Machine-learning estimates, not calculations

Q: What does surrogate r2SCAN+rVV10 give for rhombohedral InSe(0001) covered by IrGe(011) (remark: this method failed a lab check: work of separation)?
A: The ideal work of separation is 0.5 J/m².

Task: estimate the surrogate r2SCAN+rVV10 result for Na2S5(001) covered by K3AuO(110).
Answer: ideal work of separation 0.7 J/m²

Q: What does surrogate r2SCAN+rVV10 give for CoAl2O4(100) covered by MgAl2O4(100)?
A: The ideal work of separation is 6.1 J/m².

Q: What does surrogate r2SCAN+rVV10 give for CuPd(110) on tungsten carbide-structured TaN(10−10) (remark: this method has passed no lab check, and failed one on pairs that react)?
A: The ideal work of separation is 2.1 J/m².

Task: estimate the surrogate r2SCAN+rVV10 result for Nb3Sn(100) covered by Y2C(10-14).
Answer: ideal work of separation 2.7 J/m²

Q: What does surrogate r2SCAN+rVV10 give for Fm-3m Co2FeAl(111) on P63/mmc ScTe(10-10)?
A: The ideal work of separation is 2.1 J/m².

Task: estimate the surrogate r2SCAN+rVV10 result for Pa-3 ZnSe2(110) on P42/mnm MgF2(100).
Answer: ideal work of separation 0.3 J/m²

Task: estimate the surrogate r2SCAN+rVV10 result for SrH2(100) covered by Zr5Te4(110) (remark: this method failed a lab check: work of separation).
Answer: ideal work of separation 1.1 J/m²

Task: estimate the surrogate r2SCAN+rVV10 result for WSi2(110) covered by ZrB2(10-11).
Answer: ideal work of separation 3.8 J/m²

Q: What does surrogate r2SCAN+rVV10 give for Ir(111) on SiO2(110) (rutile structure) (remark: this method failed a lab check: a work of adhesion's change between two substrates)?
A: The ideal work of separation is 0.8 J/m².

Task: estimate the surrogate r2SCAN+rVV10 result for P-31c Ti6O(0001) on F-43m GaSb(110) (remark: this method failed a lab check: work of separation).
Answer: ideal work of separation 2.5 J/m²

Task: estimate the surrogate r2SCAN+rVV10 result for TaO2(100) covered by Pt(111).
Answer: ideal work of separation 2.4 J/m²